These notes report only estimates from a machine-learned model of what the named methods would give, not calculations or measurements. Some random noise has been added.

For the NiAl(110)/K-ended cubic perovskite-type KMgF3(001) interface with Ti at a coverage of 3/4 ML (remark: not checked against measurements), the work of adhesion (energy per area to part the interface into relaxed surfaces, leaving the impurity where the energy is lower) at the surrogate r2SCAN level of theory is 0.2 J/m².
The entry for Ba(110) bonded to LaB6(111) (calcium hexaboride structure) with 2.7 S atoms per square nanometre in between (remark: this method has passed no lab check, and failed one on pairs that react) records the surrogate r2SCAN+rVV10 relaxed interfacial work of separation as 1.31 J/m².
The relaxed work of separation (impurity left on the energetically preferred surface) obtained with surrogate r2SCAN+rVV10 for an overlayer of Ru(0001) on matlockite-type BiOCl(001) with 1.1e15 atoms/cm² of S at the buried interface (remark: this method failed a lab check: a work of adhesion's change between two substrates) is 0.25 J/m².
For the relaxed work of adhesion for K(110) deposited over 7.5 Cl atoms per square nanometre on tungsten carbide-type MoC(10-11) (remark: this method has passed no lab check, and failed one on pairs that react), the surrogate r2SCAN+rVV10 value is 0.6 J/m².
Result for Cu(111) on BaO-ended BaZrO3(001) (cubic perovskite structure) with 1.4e15 atoms/cm² of Si trapped beneath the film (remark: this method failed a lab check: a work of adhesion's change between two substrates), surrogate r2SCAN+rVV10 level, relaxed film-substrate work of separation: 1.2 J/m².
Evaluating the relaxed separation work for the Cu(111)/monoclinic tungsten trioxide-type WO3(010) interface with 0.45 ML of Mg (remark: this method failed a lab check: a work of adhesion's change between two substrates) with surrogate r2SCAN+rVV10 gives 1.9 J/m².
Method: surrogate r2SCAN+rVV10; property: film-substrate work of separation (including relaxation, with the impurity remaining on the surface where it is more stable); structure: NiAl(110) on CoSi2(110) (fluorite structure) with 5.9 atoms/nm² of Cl trapped beneath the film (remark: this method has passed no lab check, and failed one on pairs that react); value: 0.24 J/m2.
With exchange and correlation described by surrogate r2SCAN, the relaxed interfacial work of separation for a film of Al(001) on B-ended AlB2(0001) (aluminium diboride structure) with 3.2 atoms/nm² of N at the interface (remark: not checked against measurements) is 1.8 J/m2.
For AgMg(110)/rutile-type IrO2(100) with Ti at a dose of 1.3e15 cm^-2 between film and substrate (remark: this method has passed no lab check, and failed one on pairs that react), the work of separation expected from surrogate r2SCAN+rVV10 is 0.43 J/m².
Checked the surrogate r2SCAN+rVV10 work of separation for the Cu(001)/B-ended aluminium diboride-type TiB2(0001) interface with N at a coverage of 0.92 ML (remark: this method has passed no lab check, and failed one on pairs that react) and got 1.8 J/m².
Result for the Ru(0001)/YVO4(100) (zircon structure) boundary decorated with B at 4.5 atoms per nm² (remark: not checked against measurements), surrogate r2SCAN level, relaxed adhesion energy (work per area to split the interface, minimized over which surface keeps the impurity): 1.04 J/m².
For the work of separation (relaxed separated slabs minus the joined interface, per unit area, with the impurity on its preferred side) of Sr(001) deposited over a sheet density of 1.2e15 B atoms per cm² on Zr-ended ZrB2(0001) (aluminium diboride structure) (remark: this method has passed no lab check, and failed one on pairs that react), surrogate r2SCAN+rVV10 yields 2.7 J/m².
